Crystal	Space group	Functional	Bulk/shear modulus ratio
TaPt<sub>9</sub>Ga<sub>2</sub>	P4/mmm	ML-r2SCAN meta-GGA	2.8
Sr<sub>2</sub>Al<sub>6</sub>O<sub>11</sub>	Pnnm	ML-r2SCAN+rVV10	1.7
CaB6O10	P21/c	ML-r2SCAN+rVV10	1.6
Ca<sub>2</sub>Mg<sub>22</sub>ZnCu<sub>3</sub>	C2	ML-r2SCAN meta-GGA	1.7